AgNb$_x$Sb$_{1-x}$O$_3$ (x = 0.5)/NaTaO$_3$ heterostructure, (001) orientation, at the in-plane lattice constant of BaTiO$_3$ | an ML model of a dielectric-dependent hybrid with spin–orbit coupling (remark: this method failed a lab check) | ΔE$_c$ (NaTaO$_3$ relative to AgNb$_{0.5}$Sb$_{0.5}$O$_3$) 0.40 eV
Sr6As2PN (P21/c) | ML-HSE06 hybrid DFT | estimated band-gap energy 1.45 eV
largely disordered La3Ru on amorphous HfSiO4 | ML-r2SCAN meta-GGA (remark: a learned potential made the glass; this method failed a lab check) | effective work function (EWF) 3.63 eV
AgSe$_3$SrY (C2/m, no. 12) | ML-r2SCAN meta-GGA | average electron effective mass 0.40 m_e